Calculated results with some random noise added

Formula, Case, Method, Transition level above valence band (+1/0) [eV]
baddeleyite-type HfO2, Ta substituting for Hf with the Al-on-Hf substitution as its nearest neighbour, approximate HSE06, 0.7